Surrogate-model predictions

- diamond cubic elemental silicon, In_Si-Ag_Si: ML-predicted hybrid DFT (HSE06) (remark: shallow levels aren't counted) trap level Et − Ev (+/0) 0.17 eV
- α-Al2O3 (space group R-3c), Mg on Al's site next to interstitial Ni: ML-predicted hybrid DFT (HSE06) (remark: shallow levels aren't counted) trap level Et − Ev (+/0) 3.32 eV